Estimates for ideal, clean interfaces

Compound & Functional & Remark & Ideal work of separation (W$_{sep}$) [J m⁻²] \\
\hline
IrGe$_4$(10-11) [P3$_1$21]/OsAl$_2$(001) [I4/mmm] interface & surrogate r2SCAN+rVV10 & this method failed a lab check: work of separation & 2.58 \\
Ta$_2$C(01-11) [P-3m1]/NaBr(100) [Fm-3m] interface & surrogate r2SCAN+rVV10 & this method failed a lab check: work of separation & 0.47 \\